Estimated by a model fitted to DFT

compound  method  remark  W_sep [J/m^2]
cubic Laves phase ScNi₂ (111) grown on rhombohedral Al₂O₃ (0001)  ML-estimated r2SCAN+rVV10  this method failed a lab check: work of separation  3.33
orthorhombic FeAl₃Si₂ (100) grown on rhombohedral RbSmS₂ (101̄4)  ML-estimated r2SCAN+rVV10  this method failed a lab check: work of separation  0.79
orthorhombic Pd₃Te₂ (110) grown on tetragonal SrMoO₄ (101)  ML-estimated r2SCAN+rVV10  this method failed a lab check: work of separation  0.48
P4/mmm MnPd(110) on F-43m ZnSe(110)  ML-estimated r2SCAN+rVV10  this method failed a lab check: work of separation  1.3
cubic ScPt (110) grown on trigonal TiS₂ (0001)  ML-estimated r2SCAN+rVV10  this method failed a lab check: work of separation  1.8
cubic Laves phase HfMo₂ (110) grown on rhombohedral B₆As (101̄1)  ML-estimated r2SCAN+rVV10  this method failed a lab check: work of separation  4.58
orthorhombic Cu₂SnTe₃ (010) grown on α-W (110)  ML-estimated r2SCAN+rVV10  -  2.19
P21212 Pd7Se4(110) on R-3m AgScO2(0001)  ML-estimated r2SCAN+rVV10  this method failed a lab check: work of separation  1.84